# ML estimates

Q: What does ML-r²SCAN give for a neutral Va(K) center in cubic CsK₇ (#225) (K-rich)?
A: The formation enthalpy is 0.61 eV.

Task: estimate the ML-r²SCAN result for a-SiO₂ with a W₃Cr metal gate (remark: a learned potential made the glass; this method failed a lab check).
Answer: metal gate effective work function 4.15 eV

Q: What does ML-r2SCAN+rVV10 give for orthorhombic KNa₂I₃ (#55)?
A: The effective hole mass is 1.98 m_e.

Task: estimate the ML-HSE06 result for orthorhombic InSb₃S₆ (#36).
Answer: estimated bandgap energy 2.08 eV

Task: estimate the ML-r2SCAN+rVV10 result for the (010) surface of Y2Th2Ti2O11 (Cm).
Answer: VBM depth below vacuum 6.06 eV

Q: What does ML-r²SCAN give for orthorhombic Cu₂ScSi (041) (#63)?
A: The electron work function is 3.92 eV.

Task: estimate the ML-r2SCAN+rVV10 result for hexagonal GaN (112̄0)/SrMg₂As₂ (0001) (remark: this method failed a lab check).
Answer: W_sep 1.44 J/m²

Q: What does ML-DD-r2SCANH with spin-orbit coupling give for hexagonal Al₄Si₃GeTe₄ (#186)?
A: The estimated bandgap energy is 1.38 eV.

Task: estimate the ML model of the study of adsorption in HSE06 (starting from r2SCAN's structures) result for monoclinic Mn₂Zn₃Co₂SiGe (001) (#11).
Answer: ΔE_H* (HSE06) -0.31 eV

Q: What does ML-GW (G₀W₀@r2SCAN) give for AgAl7F24 (P-1)?
A: The estimated bandgap energy is 5.01 eV.

Task: estimate the ML-r²SCAN result for orthorhombic KRh₃O₅ (100) (#62).
Answer: VBM depth below vacuum 2.14 eV

Q: What does ML-HSE06 give for monoclinic ScGa₃Nb₁₂O₃₆ (#8)?
A: The estimated bandgap energy is 3.99 eV.